In place of calculations or measurements, all entries below give a machine-learned model's estimate of what the named method would yield. Some random noise has been added.

The binding energy (positive if they attract) (between neutral defects) that ML-estimated hybrid DFT (HSE06) assigns to a nearest-neighbor Co_Ge–Pt_Si pair in zinc-blende Si0.5Ge0.5 (an ordered alloy) is 0.4 eV.
Method: ML-estimated DFT (r2SCAN); property: solute segregation energy (energy with the dopant at its preferred interface site less that with it in the semiconductor); structure: the Er5Si3/SiGe(001) interface with one S atom in an interstitial position (remark: an idealized interface); value: -6.2 eV.
For the binding energy of the complex (positive means attraction) for neutral pair from neutral constituents of F on O's site next to H on O's site in HfO2 (Pca21), ML-estimated hybrid DFT (HSE06) yields 2.8 eV.
The segregation energy (best interface site versus semiconductor bulk, negative values favour pile-up) for one S atom in an interstitial position located at the SiGe(110)/Zr2Si boundary (remark: an idealized interface), according to ML-estimated DFT (r2SCAN), is -3.09 eV.
In this work, the binding energy (positive if bound) for neutral defects for Bi on Si's site next to P on Ge's site in zinc-blende SiGe (F-43m, an ordered alloy) at the ML-estimated hybrid DFT (HSE06) level is 0.8 eV.
ML-estimated r2SCAN+rVV10 predicts the relaxed work of separation (cost per unit area of detaching the film, with the impurity on the more favourable face) for TiN(001) bonded to ThO2(110) with C at an areal density of 9.8 nm^-2 in between (remark: this method failed a lab check: a work of adhesion's change between two substrates) to be 1.3 J/m².
If you need the segregation energy per atom (most stable interface position minus a position inside the semiconductor) for an interstitial Cr atom at the buried interface of Ni3B (relaxed from COD 8102955)-covered Si(110) (remark: an idealized interface), ML-estimated DFT (r2SCAN) gives about -2.4 eV.
This section concerns a Ga–vacancy defect pair (Ga_Ce–Vac_O) in fluorite ceria, whose E_bind (> 0 is attractive) for neutral pair from neutral constituents in ML-estimated hybrid DFT (HSE06) is 1.05 eV.
When substitutional In on the Si site where CuS2 meets Si(110) (remark: an idealized interface) is treated with ML-estimated DFT (r2SCAN), the segregation energy (final minus initial energy as the dopant leaves the semiconductor interior for the best interface site) is -0.9 eV.
ML-estimated hybrid DFT (HSE06) puts the binding energy (energy cost of separating the pair) for neutral defects for Au$_{\mathrm{i}}$–Ag$_{\mathrm{i}}$ in GaSb at 0.8 eV.
We consider P on a host lattice site sitting between the ZrNi2Ga film and the Ge(110) surface (remark: an idealized interface), for which the ML-estimated DFT (r2SCAN) interface segregation energy is -1.8 eV.
Question: For a monovacancy with two Be and one Se substituted in its first shell in Ge, what is the total binding energy (neutral cluster relative to all its separate neutral parts, positive if bound) in ML-estimated hybrid DFT (HSE06)? Answer: about 3.7 eV.
Property: neutral-interstitial binding energy; system: an interstitial Zn atom attached to the vacancy-dopant cluster S4V in germanium (Ge); ML-estimated hybrid DFT (HSE06) value: 1.72 eV.
The ML-estimated hybrid DFT (HSE06) binding energy Eb (neutral defects, isolated defects minus complex) for a molybdenum interstitial defect next to substitutional lanthanum (Mo_i–La_Si) in silicon is 2.15 eV.
This section concerns In occupying one Si site located at the Si(111)/MoNi4 (relaxed from COD 1523776) boundary (remark: an idealized interface), whose interface segregation energy (referenced to the dopant inside the semiconductor, negative if the best interface site attracts it) in ML-estimated DFT (r2SCAN) is -1.42 eV.
The ML-estimated DFT (r2SCAN) functional places the bulk-to-interface transfer energy (dopant energy at the best interface site minus that in the semiconductor) for substitutional B on the Si site at the buried interface of a-Ta0.7Ga0.3O2.2-covered Si(001) (remark: an idealized interface; a learned potential made the glass) at -0.4 eV.
As for a sulfur–aluminum defect pair (S_Ge–Alᵢ) in zinc-blende SiGe (F-43m, No. 216, an ordered alloy), the association energy for neutral defects (energy cost of separating the pair) with ML-estimated hybrid DFT (HSE06) comes out at 2.4 eV.
If ML-estimated DFT (r2SCAN) is used for B on a host lattice site at the interface of Si(110) with an overlayer of Er (remark: an idealized interface), the resulting dopant segregation energy (positive if the dopant prefers the semiconductor interior to every interface site) is about -1.3 eV.
